Approximate values: calculated results with some random noise added.

Using approximate HSE06, we find that the binding energy of the complex for neutral defects (positive means attraction) for F on O's site next to interstitial H in bixbyite In2O3 (Ia-3) is about -0.62 eV.
With the approximate r²SCAN functional, the max. ETS over solute jumps for diffusion of Al-site Be via Al vacancies in θ-Al2O3 (C2/m, q = -4) (remark: The guest and the vacancy have formal charges of one sign, so they may repel, and be kept together only by the definition) works out to 2.10 eV.
For the conduction band offset of the top layer with respect to the bottom layer of a WTeSe/MoS2 van der Waals heterostructure, approximate r²SCAN+rVV10 with HSE06 band edges yields -0.04 eV.
The minimum computed energy of the pair at 4.52 Å relative to the pair at its shortest separation (total charge -1) obtained with approximate r²SCAN for a F substitutional on O next to a Mg substitutional on Hf in baddeleyite-type HfO2 is 0.52 eV.
Applied to Li in an interfacial interstitial site of the Ge-on-Si(110) heterostructure (1.59·10¹⁴ at./cm²), approximate r²SCAN gives the partition energy ΔE_part (in Ge relative to in Si) as 0.0 eV.
The approximate r²SCAN value of the Q (diffusion) for diffusion of Rh-site vanadium via Rh vacancies in Rh is 3.66 eV.
The (+1/0) charge transition level below the CBM for substitutional Al next to substitutional Te in Si, according to approximate HSE06, is about 0.24 eV.
Evaluating the three-dimensional migration energy for As interstitial migration in CdTe (q = +1) with approximate HSE06 gives about 0.42 eV.
The approximate r²SCAN number for the metastable (+4/+3) charge transition level above the VBM of a P substitutional on N next to a Sc substitutional on Ga in GaN is -0.5 eV.
